These calculated values have been blurred a little, so none is exact

Crystal, Symmetry, System, Method, Remark, Result
silicon, -, B_Si substitution paired with a Mn interstitial, approximate HSE06, -, binding energy (positive if they attract) (between neutral defects) 1.56 eV
zinc-blende ZnSe, -, nearest-neighbor pair of indium at a zinc site and substitutional aluminum on the zinc sublattice, approximate HSE06, -, "energy lowering upon pairing, Al_Zn(+1) + In_Zn(+1) + 2 e⁻ → Al_Zn–In_Zn(0) 0.12 eV"
wurtzite BeO, -, Be monovacancy as a nearest neighbour of an empty Be lattice site, approximate HSE06, v_Be–v_Be can rearrange into a lower defect, transition level below conduction band (-1/-2) 6.93 eV
4H-SiC, -, As on Si's site next to interstitial C, approximate HSE06, -, binding energy (positive if they attract) (Fermi level at the conduction band's bottom) 1.27 eV
YOF, -, "Cr interstitial in charge state +3, rhombohedral, unpaired electrons: 3", approximate r2SCAN, "r2SCAN's barrier changed by +0.56 eV from the smaller supercell to the larger, so it may not be converged in the cell's size; In r2SCAN the search met a form with two or more host atoms on other elements' sites, 2.6 eV under the path's top", rate-limiting migration barrier (within the (0 0 1) plane) 3.6 eV
wurtzite GaN, -, complex of fluorine on the nitrogen site and an oxygen atom occupying a nitrogen site, approximate HSE06, -, binding energy (positive if they attract) (Fermi level at the conduction band's bottom) 0.21 eV
bulk 2H-WSe2, -, tungsten vacancy beside nitrogen substituting for selenium, approximate HSE06, -, (-2/-3) level measured from the valence band maximum 1.75 eV
ZrSiO4, I41/amd, "sulfur hopping via vacancies, zircon-type, on O's site, paired with a vacancy of O, charge +2", approximate HSE06, -, energy barrier for diffusion (excluding formation) (in all three dimensions) 2 eV
zinc-blende GaAs, -, nearest-neighbour configuration of O at a site normally held by As and the Ga_As substitutional defect, approximate HSE06, the host may rearrange around Ga_As–O_As(-3); at or just beyond a band edge in HSE06, "-1/-3 level, VBM-referenced 1.42 eV"
Al, Fm-3m, "N(i), fcc", approximate r2SCAN, -, migration energy (in all three dimensions) 1.27 eV
monoclinic HfO2, P21/c, nearest-neighbour configuration of the In-on-Hf substitution and the S_O substitutional defect, approximate HSE06, In_Hf–S_O(+5) can rearrange into a lower defect; In_Hf–S_O(+5) may not be converged; a level of In_Hf–S_O may be missing, depth of the +5/+3 level below the CBM 4.25 eV
wurtzite AlN, -, Ca atom occupying an Al site paired with a N vacancy, approximate HSE06, -, -1/-2 ionization level above the VBM 4.81 eV
rutile GeO2, -, Ga on Ge's site next to Ga on Ge's site, approximate HSE06, -, transition level above valence band (0/-1) 0.13 eV
zinc-blende InP, F-43m, Be_In-Be_In pair, approximate HSE06, the host may rearrange around Be_In–Be_In(0), binding energy (positive if they attract) (Fermi level at the valence band's top) 0.38 eV
rutile SnO2, -, N occupying one O site and a vacancy left by a missing O atom side by side, approximate HSE06, -, binding energy (attraction positive) for N_O(0) + v_O(+2) → N_O–v_O(+2) 0.47 eV
MgO, Fm-3m, Al atom occupying a Mg site paired with Ga substituting for Mg, approximate HSE06, -, binding energy (positive if they attract) (Fermi level at mid-gap) -0.37 eV